Compound, Symmetry, Case, Method, Remark, Result
W3MnRh4, Pmm2, -, ML-DFT (r2SCAN), -, bulk modulus B_0 271 GPa
CuZn(110) on K-ended KMgF3(001) (cubic perovskite structure), -, -, ML-r²SCAN+rVV10 with HSE06 band edges, -, E_c − E_F at the interface 5.36 eV
(100)-oriented NaAcCr2O8 surface, I-4m2, from the bulk band edges, ML-hybrid DFT (HSE06), -, ionization potential 8.68 eV
amorphous Sb oxynitride with 40% N, -, -, ML-DFT (r2SCAN), a learned potential made the glass, form. energy -1.06 eV atom⁻¹
(210)-oriented Ho2ReC2 surface, Pnma, -, ML-DFT (r2SCAN), -, WF 3.37 eV
(010)-oriented CeIrHg2 surface, Cmcm, -, an ML model of the study of adsorption in HSE06 (starting from r²SCAN's structures), -, ΔE_ads(H2O) at the HSE06 level -0.24 eV
Ba2O, P4/nmm, -, ML-r²SCAN+rVV10, -, bare plasma frequency ω_pl 2.18 eV
Sr3Sb4S2I3Br11, P21/m, -, ML-r²SCAN and r²SCAN+rVV10, -, static k value 17.5
NiC4N2H8O4 (2L), -, -, ML-r²SCAN+rVV10, this method failed a lab check, ideal work of separation 0.549 J/m2
MgBi2Se3S, P21, -, ML-r²SCAN+rVV10, -, static k value 48.3
KNa2BO3, Pmmn, "F-on-O substitution, defect formation energy minimized over growth conditions", ML-r²SCAN with HSE06 band edges, further charges may be stable, formation energy with the Fermi level at midgap 0.78 eV
Gd2Cu2F3O, P21/m, (012) surface, ML-DFT (r2SCAN), -, WF 3.16 eV
In0.125Ga0.875As0.625Sb0.375/AlGaSb (6.25% Al) heterostructure grown on InAs(001), -, -, ML-HSE06 + spin-orbit coupling, this method failed a lab check, VBO (first layer − the second layer) -0.12 eV
β-Al1.5In0.25Ga0.25O3/β-Al0.75Ga1.25O3 on β-Al0.25Ga1.75O3(010), -, -, an ML model of a dielectric-dependent hybrid + spin-orbit coupling, this method failed a lab check, VBO (first layer − the second layer) -0.22 eV
Y2AlSe, Cmcm, -, ML-hybrid DFT (HSE06), -, estimated electronic band gap 0.00 eV
ZnInAl4As5Te, P213, -, ML-DFT (r2SCAN), -, conduction-band effective mass 0.31 m₀
CoSb2O3Br2 (2L), -, -, ML-r²SCAN+rVV10, this method failed a lab check, ideal work of separation 0.251 J/m2
(001)-oriented TaFe6Os surface, P4/mmm, -, ML-DFT (r2SCAN), -, WF 4.12 eV
a-La0.63Nb0.21Mg0.1Ta0.06Ox, -, -, ML-DFT (r2SCAN), a learned potential made the glass, static relative permittivity 23.9
(001)-oriented Ce6AgS5 surface, P4/mmm, -, ML-r²SCAN+rVV10, -, γ_surf 0.90 J/m2
Na2SnTeO6, Pnn2, -, ML-hybrid DFT (HSE06), -, ion-clamped dielectric constant 3.25
BiScO3, R3c, -, ML-DFT (r2SCAN), -, electronic contribution to the dielectric constant from r2SCAN 5.36
Mg2CdZnTe4, I-4, Te-on-Mg antisite defect, ML-r²SCAN with HSE06 band edges, further charges may be stable, donor level (0/+) above E_v 0.69 eV
ScPd contact to 6H-SiC(0001), -, -, ML-r²SCAN with HSE06 band edges, this method failed a lab check, E_c − E_F at the interface 1.12 eV